Surrogate-model predictions for materials that may not exist (not simulated directly)

We ran ML-r²SCAN+rVV10 on the tantalum (110)–1L palladium diselenide interface and found that its unrelaxed work of separation is 5.60 J/m².

When monolayer GaS on Ir(100) is calculated with ML-r²SCAN+rVV10, the unrelaxed work of separation is 1.44 J/m².

We ran ML-r²SCAN+rVV10 on the zirconium silicon telluride–1L titanium trisulfide interface and found that its unrelaxed work of separation is 0.30 J/m².

We ran ML-r²SCAN+rVV10 on the gold (100)–1L WSSe (S side down) interface and found that its unrelaxed work of separation is 0.69 J/m².

We ran ML-r²SCAN+rVV10 on the antimony (0001)–1L tin monosulfide interface and found that its unrelaxed work of separation is 0.35 J/m².

We ran ML-r²SCAN+rVV10 on the lead (110)–1L antimonene interface and found that its unrelaxed work of separation is 0.45 J/m².

When the cadmium (0001)–1L bismuth oxybromide interface is calculated with ML-r²SCAN+rVV10, the unrelaxed work of separation is 0.33 J/m².

When monolayer Sb2Te3 on IrO2(110) is calculated with ML-r²SCAN+rVV10, the unrelaxed work of separation is 1.44 J/m².